Formula & Space group & Functional & Remark & Highest Γ-point phonon frequency [1/cm] \\
\hline
monoclinic HfCr$_2$PbI$_2$O$_{12}$ & P2$_1$/m & ML-r2SCAN meta-GGA & without LO-TO splitting & 842 \\
ZnBr2 & Ibam & ML-r2SCAN+rVV10 & without LO-TO splitting & 239 \\
tetragonal TlInPo$_2$ & I4/mcm & ML-r2SCAN meta-GGA & without LO-TO splitting & 152 \\
ordered Rb$_2$Ba$_{0.5}$Ca$_{0.5}$O$_2$ & No. 164 & ML-HSE06 hybrid DFT & without LO-TO splitting & 437 \\